Within ML-DFT-r2SCAN, the V_Mg^0 defect in orthorhombic Mg8NiIn2 (#71) (under magnesium-rich conditions) is found to have a formation energy of 0.50 eV.